Surrogate-model predictions

{"compound": "orthorhombic DyCl3 (010) grown on cubic Cu3TaTe4 (110)", "method": "ML-r²SCAN+rVV10", "work of separation [J/m²]": 0.31}
{"compound": "Fm-3m Ac(111) on Cmce KO(111)", "method": "ML-r²SCAN+rVV10", "remark": "this method failed a lab check: work of separation", "work of separation [J/m²]": 0.41}
{"compound": "Pnnm CrB4(101) on Fd-3m Ge(100)", "method": "ML-r²SCAN+rVV10", "remark": "this method failed a lab check: work of separation", "work of separation [J/m²]": 2.04}
{"compound": "Im-3m K(110) on R-3c Ga2O3(01-12)", "method": "ML-r²SCAN+rVV10", "remark": "this method failed a lab check: work of separation", "work of separation [J/m²]": 0.94}
{"compound": "I4/mcm CuAl2(110) on F-43m ZnTe(111)A", "method": "ML-r²SCAN+rVV10", "remark": "this method failed a lab check: work of separation", "work of separation [J/m²]": 1.11}
{"compound": "orthorhombic CuTe (001) grown on orthorhombic SiB3 (010)", "method": "ML-r²SCAN+rVV10", "remark": "this method failed a lab check: work of separation", "work of separation [J/m²]": 0.65}
{"compound": "tetragonal In (101) grown on orthorhombic CrB (021)", "method": "ML-r²SCAN+rVV10", "work of separation [J/m²]": 3.09}
{"compound": "Fm-3m Na2O(110) on Cmc21 Sr2Nb2O7(010)", "method": "ML-r²SCAN+rVV10", "work of separation [J/m²]": 1.35}
{"compound": "P4/nmm HfSiS(001) on P63/mmc AuSn(10-10)", "method": "ML-r²SCAN+rVV10", "work of separation [J/m²]": 0.5}
{"compound": "Pm-3m Ti3InN(111) on R-3m Ba3V2O8(0001)", "method": "ML-r²SCAN+rVV10", "remark": "this method failed a lab check: work of separation", "work of separation [J/m²]": 1.11}
{"compound": "Pbam Pb3O4(110) on Fm-3m ThO2(111)", "method": "ML-r²SCAN+rVV10", "work of separation [J/m²]": 0.56}
{"compound": "hexagonal Ti2GaC (0001) grown on monoclinic Ta2O5 (110)", "method": "ML-r²SCAN+rVV10", "remark": "this method failed a lab check: work of separation", "work of separation [J/m²]": 2.93}
{"compound": "cubic PdSb2 (100) grown on cubic LaS (100)", "method": "ML-r²SCAN+rVV10", "work of separation [J/m²]": 1.41}
{"compound": "hexagonal NbN (10-11) grown on trigonal BaMg2Bi2 (10-11)", "method": "ML-r²SCAN+rVV10", "remark": "this method failed a lab check: work of separation", "work of separation [J/m²]": 1.6}
{"compound": "Re (0001) on CaF2 (111)", "method": "ML-r²SCAN+rVV10", "remark": "this method failed a lab check: a work of adhesion's change between two substrates", "work of separation [J/m²]": 0.55}
{"compound": "cubic Ni (100) grown on tetragonal PdHg (101)", "method": "ML-r²SCAN+rVV10", "work of separation [J/m²]": 3.28}
{"compound": "hexagonal Re (10-10) grown on cubic CsPbF3 (110)", "method": "ML-r²SCAN+rVV10", "remark": "this method failed a lab check: work of separation", "work of separation [J/m²]": 0.82}
{"compound": "tetragonal Ti4O5 (001) grown on cubic Pd13Te3 (100)", "method": "ML-r²SCAN+rVV10", "work of separation [J/m²]": 2.63}
{"compound": "cubic Cu (100) grown on orthorhombic SrCaSi (101)", "method": "ML-r²SCAN+rVV10", "remark": "this method failed a lab check: work of separation", "work of separation [J/m²]": 2.01}
{"compound": "cubic Fe3Al (110) grown on orthorhombic TaNi3 (010)", "method": "ML-r²SCAN+rVV10", "work of separation [J/m²]": 4.39}
{"compound": "cubic ZrRh3 (110) grown on rhombohedral B13C2 (0001)", "method": "ML-r²SCAN+rVV10", "work of separation [J/m²]": 4.39}
{"compound": "P2/c InTaO4(11-1) on P21/c TaON(111)", "method": "ML-r²SCAN+rVV10", "work of separation [J/m²]": 2.6}
{"compound": "cubic GaAs (111)A grown on cubic InP (111)B", "method": "ML-r²SCAN+rVV10", "work of separation [J/m²]": 2.37}
{"compound": "R-3m KLuS2(10-14) on Fm-3m LiI(110)", "method": "ML-r²SCAN+rVV10", "work of separation [J/m²]": 0.4}